Estimated by a model fitted to DFT

* InTe (111)/ZrB12 (100): ML-estimated r2SCAN+rVV10 work of separation 1.58 J/m²
* Fm-3m BaF2(110) on R-3m SnSb2Te4(0001): ML-estimated r2SCAN+rVV10 work of separation 0.2 J/m²
* V3Ge (110)/YCu5 (11-21): ML-estimated r2SCAN+rVV10 work of separation 3.55 J/m²
* CuSe2 (101)/As2Te3 (201): ML-estimated r2SCAN+rVV10 (remark: this method failed a lab check: work of separation) work of separation 0.27 J/m²
* ZrC (100)/TaSb2 (20-1): ML-estimated r2SCAN+rVV10 work of separation 1.05 J/m²
* SrRuO3 (010)/AgCuS (010): ML-estimated r2SCAN+rVV10 (remark: this method failed a lab check: work of separation) work of separation 1.39 J/m²
* YGe3 (010)/LaCuOS (101): ML-estimated r2SCAN+rVV10 (remark: this method failed a lab check: work of separation) work of separation 1.85 J/m²
* Pm-3m LaSn3(100) on F-43m YNiBi(100): ML-estimated r2SCAN+rVV10 (remark: this method failed a lab check: work of separation) work of separation 2.12 J/m²
* Nb6C5 (021)/Mg3Sb2 (10-11): ML-estimated r2SCAN+rVV10 (remark: this method failed a lab check: work of separation) work of separation 1.81 J/m²
* Al (111)/TlInTe2 (100): ML-estimated r2SCAN+rVV10 (remark: this method failed a lab check: work of separation) work of separation 0.38 J/m²
* Fd-3m YNi2(111) on P-3m1 MgBr2(0001): ML-estimated r2SCAN+rVV10 (remark: this method failed a lab check: work of separation) work of separation 0.44 J/m²
* SrTiO3 (100)/HfSe3 (001): ML-estimated r2SCAN+rVV10 work of separation 0.48 J/m²
* Cmcm Y3Ge4(001) on P4/mmm FePt(100): ML-estimated r2SCAN+rVV10 work of separation 3.6 J/m²
* Nb4N5 (001)/LaSn3 (100): ML-estimated r2SCAN+rVV10 work of separation 2.1 J/m²
* Ca4P2O (001)/BAsO4 (100): ML-estimated r2SCAN+rVV10 work of separation 1.18 J/m²
* KZnF3 (100)/Rb2Se (111): ML-estimated r2SCAN+rVV10 work of separation 0.39 J/m²
* P4/mmm TiAl(101) on P4/mbm Ta3B2(110): ML-estimated r2SCAN+rVV10 work of separation 4.89 J/m²
* LaRh2 (111)/Cu2ZnGeS4 (103): ML-estimated r2SCAN+rVV10 (remark: this method failed a lab check: work of separation) work of separation 2.29 J/m²
* MgAu (111)/RbDyS2 (10-14): ML-estimated r2SCAN+rVV10 (remark: this method failed a lab check: work of separation) work of separation 1.04 J/m²
* orthorhombic CaSnO3 (010)/FeAs2 (001): ML-estimated r2SCAN+rVV10 work of separation 1.93 J/m²
* film of Pt (111) on BeO (10−10): ML-estimated r2SCAN+rVV10 (remark: this method failed a lab check: a work of adhesion's change between two substrates) work of separation 0.81 J/m²
* PtCoO2 (0001)/GaPO4 (10-12): ML-estimated r2SCAN+rVV10 (remark: this method failed a lab check: work of separation) work of separation 2.93 J/m²
* Th (100)/CoB (210): ML-estimated r2SCAN+rVV10 work of separation 3.77 J/m²
* FePt (100)/TiSe2 (0001): ML-estimated r2SCAN+rVV10 work of separation 1.54 J/m²
* Pnma TiB(001) on P6/mmm TiB2(10-12): ML-estimated r2SCAN+rVV10 work of separation 6.67 J/m²
* WS2 (0001)/BaTe3 (101): ML-estimated r2SCAN+rVV10 work of separation 0.26 J/m²
* YB6 (111)/BaNb7O9 (001): ML-estimated r2SCAN+rVV10 work of separation 0.94 J/m²
* MnPd (001)/YMg (100): ML-estimated r2SCAN+rVV10 work of separation 2.96 J/m²
* LuPd (110)/cubic C (110): ML-estimated r2SCAN+rVV10 (remark: this method failed a lab check: work of separation) work of separation 3.7 J/m²
* Ge (100)/Rb2S (111): ML-estimated r2SCAN+rVV10 work of separation 0.47 J/m²
* PtCoO2 (01-12)/SrAs (10-10): ML-estimated r2SCAN+rVV10 (remark: this method failed a lab check: work of separation) work of separation 1.95 J/m²
* Al (110)/InGaO3 (11-20): ML-estimated r2SCAN+rVV10 (remark: this method failed a lab check: work of separation) work of separation 2.25 J/m²